Surrogate-model predictions for materials that may not exist

- Rh(110)–monolayer MoSSe (Se side down) interface: ML-r2SCAN+rVV10 with HSE06 band edges (remark: this method failed a lab check) barrier height Φ_Bn 1.00 eV
- TaN(110)–monolayer MoS₂ interface: ML-r2SCAN+rVV10 with HSE06 band edges (remark: this method failed a lab check) barrier height Φ_Bn 0.54 eV
- Re(0001)–monolayer TiS₃ interface: ML-r2SCAN+rVV10 with HSE06 band edges (remark: this method failed a lab check) barrier height Φ_Bn 0.02 eV
- monolayer MoSi2N4 on AuAl2(111): ML-r2SCAN+rVV10 with HSE06 band edges (remark: this method failed a lab check) barrier height Φ_Bn 0.35 eV
- Ta(110)–monolayer GeS interface: ML-r2SCAN+rVV10 with HSE06 band edges (remark: this method failed a lab check) barrier height Φ_Bn 1.22 eV
- 1T-TaS₂–monolayer WSe₂ interface: ML-r2SCAN+rVV10 with HSE06 band edges (remark: this method failed a lab check) barrier height Φ_Bn 1.54 eV
- monolayer Sb2Te3 on Ta(100): ML-r2SCAN+rVV10 with HSE06 band edges (remark: this method failed a lab check) barrier height Φ_Bn -0.02 eV
- Bi(011̄2)–monolayer SnS interface: ML-r2SCAN+rVV10 with HSE06 band edges (remark: this method failed a lab check) barrier height Φ_Bn 1.01 eV
- Ru(0001)–monolayer MoS₂ interface: ML-r2SCAN+rVV10 with HSE06 band edges (remark: this method failed a lab check) barrier height Φ_Bn 0.74 eV
- NbC(100)–monolayer Sb₂Te₃ interface: ML-r2SCAN+rVV10 with HSE06 band edges (remark: this method failed a lab check) barrier height Φ_Bn -0.37 eV
- Ga(010)–monolayer GaSe interface: ML-r2SCAN+rVV10 with HSE06 band edges (remark: this method failed a lab check) barrier height Φ_Bn 1.03 eV
- ZrC(100)–monolayer WSi₂N₄ interface: ML-r2SCAN+rVV10 with HSE06 band edges (remark: this method failed a lab check) barrier height Φ_Bn 0.73 eV
- monolayer SnS on V(110): ML-r2SCAN+rVV10 with HSE06 band edges (remark: this method failed a lab check) barrier height Φ_Bn 0.94 eV
- Sc(0001)–monolayer PtTe₂ interface: ML-r2SCAN+rVV10 with HSE06 band edges (remark: this method failed a lab check) barrier height Φ_Bn 1.00 eV
- Pb(111)–monolayer GaTe interface: ML-r2SCAN+rVV10 with HSE06 band edges (remark: this method failed a lab check) barrier height Φ_Bn 0.44 eV
- HfTe₂–monolayer GeS interface: ML-r2SCAN+rVV10 with HSE06 band edges (remark: this method failed a lab check) barrier height Φ_Bn 1.72 eV
- CuZn(110)–monolayer PdSe₂ interface: ML-r2SCAN+rVV10 with HSE06 band edges (remark: this method failed a lab check) barrier height Φ_Bn 0.94 eV
- Ir(100)–monolayer MoSi₂N₄ interface: ML-r2SCAN+rVV10 with HSE06 band edges (remark: this method failed a lab check) barrier height Φ_Bn 1.28 eV
- ZrSiSe–monolayer SnS₂ interface: ML-r2SCAN+rVV10 with HSE06 band edges (remark: this method failed a lab check) barrier height Φ_Bn 0.28 eV
- TaS₂–monolayer MoSe₂ interface: ML-r2SCAN+rVV10 with HSE06 band edges (remark: this method failed a lab check) barrier height Φ_Bn 1.77 eV
- monolayer BiOBr on ZrSiTe: ML-r2SCAN+rVV10 with HSE06 band edges (remark: this method failed a lab check) barrier height Φ_Bn 0.04 eV
- monolayer arsenene on Os(10-10): ML-r2SCAN+rVV10 with HSE06 band edges (remark: this method failed a lab check) barrier height Φ_Bn 0.99 eV
- monolayer WSi2N4 on Nb(110): ML-r2SCAN+rVV10 with HSE06 band edges (remark: this method failed a lab check) barrier height Φ_Bn 0.53 eV
- Re(101̄0)–monolayer PtTe₂ interface: ML-r2SCAN+rVV10 with HSE06 band edges (remark: this method failed a lab check) barrier height Φ_Bn 1.15 eV